Surrogate-model predictions

P6/mmm TaB2(0001)/P63mc ZnO(10-10) interface by ML-r2SCAN+rVV10 (remark: this method failed a lab check: work of separation) -> work of separation 3.3 J/m²